Machine-learning estimates, not calculations

{"compound": "InGaZnO4", "space_group": "No. 10", "system": "vanadium interstitial defect next to a zinc-site vacancy, compositionally ordered alloy", "method": "estimated HSE06", "binding energy (positive if they attract) (between neutral defects) [eV]": 6.55}
{"compound": "4H-SiC", "system": "single P atom replacing C as a nearest neighbour of the C vacancy", "method": "ML-predicted HSE06", "binding energy for P_C(+1) + v_C(-1) → P_C–v_C(0) [eV]": 1.39}
{"compound": "rutile GeO2", "system": "Ga on the Ge sublattice immediately neighbouring substitutional P on the Ge site", "method": "surrogate HSE06", "binding energy of the 0 complex [eV]": 0.55}
{"compound": "α-quartz SiO2", "system": "F on O's site next to S on O's site", "method": "ML-predicted HSE06", "binding energy of the complex formed via F_O(+1) + S_O(0) → F_O–S_O(+1) [eV]": 0.59}
{"compound": "diamond-cubic Ge", "space_group": "Fd-3m", "system": "complex of the Li_i defect and the O interstitial at nearest-neighbour separation", "method": "ML-HSE06", "binding energy (positive if they attract) (Li_i(+1) + O_i(0) → Li_i–O_i(+1)) [eV]": 0.38}
{"compound": "bixbyite In2O3", "system": "1NN complex of F on the O sublattice with a single As atom replacing O", "method": "ML-predicted HSE06", "binding energy (positive if they attract) (As_O(+5) + F_O(+1) → As_O–F_O(+6)) [eV]": -1.29}
{"compound": "HfSiO4", "space_group": "I41/amd", "system": "Mo_Si-Zn_Hf complex", "method": "ML-HSE06", "fixed-charge binding energy (q = -1) [eV]": 1.21}
{"compound": "A-type La2O3", "system": "Ti_La substitutional defect immediately neighbouring one Te atom in place of a host O atom", "method": "ML-predicted HSE06", "stabilization energy of the pair in Te_O(0) + Ti_La(-1) → Te_O–Ti_La(-1) [eV]": 1.14}
{"compound": "rutile SnO2", "system": "one Se atom in place of a host O atom adjacent to Si on the Sn sublattice", "method": "surrogate HSE06", "reaction energy gain for Se_O(+4) + Si_Sn(0) → Se_O–Si_Sn(+4) [eV]": 1.67}
{"compound": "monoclinic HfO2", "system": "vacancy of O next to interstitial Cu", "method": "estimated HSE06", "complex binding energy, v_O(+2) + Cu_i(+2) → v_O–Cu_i(+4) [eV]": -0.62}
{"compound": "In0.5Ga0.5As, with In and Ga in alternate (001) planes (the real alloy is mostly random)", "system": "Cu_i interstitial beside carbon replacing an arsenic atom", "method": "ML-predicted HSE06", "binding energy evaluated at the conduction band's bottom [eV]": 0.53}
{"compound": "MgO", "space_group": "Fm-3m", "system": "nearest-neighbour pair of Ga occupying one Mg site and a single Ge atom replacing Mg", "method": "ML-HSE06", "complex binding energy, Ga_Mg(-1) + Ge_Mg(-1) → Ga_Mg–Ge_Mg(-2) [eV]": 0.49}
{"compound": "wurtzite GaN", "system": "substitutional Y on the Ga site with Mg occupying one Ga site as its nearest neighbour", "method": "surrogate HSE06", "pair binding energy (Mg_Ga(0) + Y_Ga(0) → Mg_Ga–Y_Ga(0)) [eV]": 0.08}
{"compound": "zinc-blende InP", "system": "Ga on P's site next to O on P's site", "method": "ML-HSE06", "complex binding energy, Ga_P(-1) + O_P(+1) → Ga_P–O_P(0) [eV]": 0.65}
{"compound": "bixbyite Y2O3", "system": "N substituting for O next to a Li_i interstitial", "method": "estimated HSE06", "charge-conserving binding energy for N_O(+2) + Li_i(+1) → N_O–Li_i(+3) [eV]": -0.48}
{"compound": "wurtzite ZnO", "system": "nearest-neighbor pair of In on the Zn site and C replacing an O atom", "method": "estimated HSE06", "binding energy (positive if they attract) (C_O(0) + In_Zn(+1) → C_O–In_Zn(+1)) [eV]": 0.23}
{"compound": "HfZrO4", "space_group": "Pc", "system": "F on O's site next to O on Zr's site, an ordered alloy", "method": "surrogate HSE06", "binding energy (attraction positive) for F_O(+1) + O_Zr(-5) → F_O–O_Zr(-4) [eV]": 1.84}
{"compound": "2H-MoS2", "system": "nearest-neighbour pair of the C_i defect and Fe at an interstitial site", "method": "ML-HSE06", "binding energy associated with C_i(0) + Fe_i(+1) → C_i–Fe_i(+1) [eV]": 1.22}
{"compound": "diamond cubic Si", "space_group": "Fd-3m", "system": "P on Si's site next to interstitial vanadium (V, which isn't a vacancy)", "method": "surrogate HSE06", "pair binding energy ((P_Si–vanadiumᵢ)•• from P_Si• + vanadiumᵢ•, > 0 is attractive) [eV]": -0.3}
{"compound": "ZnTe", "space_group": "F-43m", "system": "In substituting for Zn next to Sr on the Zn site", "method": "estimated HSE06", "neutral binding energy [eV]": 0.02}
{"compound": "θ-Al2O3", "space_group": "C2/m", "system": "Be on Al's site next to N on O's site", "method": "ML-predicted HSE06", "binding energy of the neutral pair [eV]": 1.34}
{"compound": "wurtzite AlN", "system": "Nb_Al-Sn_Al complex", "method": "ML-predicted HSE06", "binding energy of the complex formed via Nb_Al(-1) + Sn_Al(-1) → Nb_Al–Sn_Al(-2) [eV]": 0.8}
{"compound": "anatase TiO2", "system": "Si on O's site next to interstitial Cr", "method": "ML-predicted HSE06", "pair binding energy at total charge +6 [eV]": -0.24}
{"compound": "bixbyite Sc2O3", "system": "complex of Ga in place of one Sc atom and W replacing a Sc atom", "method": "surrogate HSE06", "reaction energy gain for Ga_Sc(0) + W_Sc(+3) → Ga_Sc–W_Sc(+3) [eV]": 0.37}